Approximate values from a learned model for known or invented materials (not first-principles results)

compound  space group  theory  Debye temperature (ΘD) [K]
Ba2Au2Al3  C2/m  ML-DFT-r2SCAN  204
Mn5CoCu5Se8S4  F-43m, no. 216  ML-DFT-r2SCAN  251
ZrNb2Ge  Cmcm, no. 63  ML-DFT-r2SCAN  362
K2AgAs  Cmcm  ML-r2SCAN+rVV10  197